Throughout this document, values are a machine-learned model's estimates of what the named functional would produce, not calculations or measurements. Some random noise has been added.

Here the E<sub>b</sub> for neutral defects (energy cost of separating the pair) for Si on N's site next to interstitial Al in wurtzite GaN (P63mc) is given by surrogate HSE06 as about 3.3 eV.
Surrogate HSE06 | the Cd-vacancy pair (CdSi–VSi) in 3C-silicon carbide | binding energy (positive if they attract) (between neutral defects) | about 0.8 eV
Evaluating the E_bind (neutral defects, positive if bound) for Y on Zn's site next to interstitial Cl in ZnTe (F-43m) with surrogate HSE06 gives 3.1 eV.
Surrogate HSE06 | Nb in an interstitial position next to Au in an interstitial position in corundum (Al2O3) | binding energy E_b (positive = bound) for neutral pair from neutral constituents | 3.5 eV
Estimated binding energy (positive if they attract) (between neutral defects) for Cl_P-Pt_i in zinc-blende gallium phosphide (surrogate HSE06): 0.92 eV.
In the surrogate HSE06 description of Cl_C-Sb_C in zinc-blende silicon carbide, the binding energy for neutral pair from neutral constituents (positive = bound) is 0.3 eV.
Our surrogate HSE06 estimate of the pairing energy (neutral defects, positive = bound) for a P-on-Zn substitution next to the Au interstitial in zinc-blende ZnSe (F-43m, #216) is 2.29 eV.
Entry for a Ba–Ta defect pair (Ba_Zn–Ta_i) in ZnSe: surrogate HSE06 binding energy (positive if they attract) (between neutral defects) = about 0.6 eV.
The surrogate HSE06 data give the E$_{b}$ (neutral pair from neutral constituents, positive means attraction) for a palladium interstitial paired with a molybdenum dopant on an indium site in cubic In$_{2}$O$_{3}$ as about 0.7 eV.
For interstitial N next to interstitial Na in 2H-MoS2 (P63/mmc), we find the surrogate HSE06 pair binding energy (neutral pair from neutral constituents, isolated defects minus complex) to be 1.45 eV.
We report the surrogate HSE06 binding energy (positive if they attract) (between neutral defects) for the P_O–Hf_i center in B1 MgO as 6.57 eV.
The surrogate HSE06 value of the binding energy of the complex (energy cost of separating the pair) for neutral defects for a fluorine–silver defect pair (F_i–Ag_Sn) in α-tin monoxide is about 0.64 eV.
Based on surrogate HSE06, the pair binding energy (positive = bound) for neutral pair from neutral constituents for magnesium replacing tin next to zinc replacing tin in α-tin monoxide is estimated at 0.6 eV.
With surrogate HSE06, the binding energy of the complex (energy released on pairing) for neutral pair from neutral constituents for the complex formed by chromium in an interstitial position and lithium in an interstitial position in fluorite calcium difluoride is -0.15 eV.
Surrogate HSE06 predicts the binding energy (positive if they attract) (between neutral defects) for W on Ga's site next to interstitial H in CuAu-I ordered InGaAs2 (P-4m2, an ordered alloy) to be 0.8 eV.
If you need the pair binding energy for neutral pair from neutral constituents (positive if bound) for the Ta-C pair (Ta_i–C_i) in 3C-CSi (F-43m, No. 216), surrogate HSE06 gives about 1.9 eV.
